Q: What does ML-r2SCAN give for MnAl5 (I4/mcm)?
A: The lowest volume plasmon energy Ep is 16.6 eV.